{"formula": "BeZnSi2P4", "sg": "P21", "xc": "ML-r2SCAN meta-GGA", "average linear thermal expansion coefficient at room temperature [×10⁻⁶ K⁻¹]": 5.2}